Output of a DFT surrogate for real and hypothetical materials.

We ran ML-PBEsol on La₂Ir₂Au [#71] and found that its phonon-limited resistivity at 300 K is 53 μΩ cm. When Mg₂GaAs [#164] is calculated with ML-r2SCAN, the phonon-limited resistivity at 300 K is 63 μΩ cm.